Neural-network predictions for real and hypothetical materials:

ML-r2SCAN meta-GGA run on MoRh on amorphous Al2O3 (remark: a learned potential made the glass; this method failed a lab check) finished: WF_eff = 4.40 eV